Task: estimate the ML-r2SCAN+rVV10 result for bilayer TiGeSe4 (remark: this method failed a lab check).
Answer: W_sep 0.320 J m-2

Task: estimate the ML-r²SCAN result for RbMg2AlO4 (R-3m).
Answer: ion-clamped dielectric constant (r²SCAN) 3.05